Machine-learning estimates, not calculations

Within ML-estimated r2SCAN+rVV10, orthorhombic Ca3GeO(121) covered by orthorhombic ScAlN2(110) [wurtzite (10-10)] is found to have a work of separation of 1.52 J/m^2. cubic TiRu(100) covered by bcc Li(110) was studied in ML-estimated r2SCAN+rVV10, where its work of separation equals 2.64 J/m^2. Within ML-estimated r2SCAN+rVV10, tetragonal CsAuCl3(112) covered by orthorhombic YAlO3(100) is found to have a work of separation of 0.62 J/m^2. Within ML-estimated r2SCAN+rVV10, orthorhombic KAuO2(001) covered by orthorhombic CaH2(001) is found to have a work of separation of 0.25 J/m^2. Within ML-estimated r2SCAN+rVV10, LaPO4(010) (monazite type) covered by Ca(111) (remark: this method failed a lab check: a work of adhesion's change between two substrates) is found to have a work of separation of 0.79 J/m^2. Within ML-estimated r2SCAN+rVV10, rhombohedral PdCoO2(01-12) covered by fcc Pd(111) is found to have a work of separation of 2.27 J/m^2. cubic CsF(110) covered by rhombohedral Sr2NBr(10-14) was studied in ML-estimated r2SCAN+rVV10, where its work of separation equals 0.47 J/m^2. Within ML-estimated r2SCAN+rVV10, rhombohedral YOF(01-12) covered by rhombohedral Sb(0001) (remark: this method failed a lab check: work of separation) is found to have a work of separation of 0.3 J/m^2.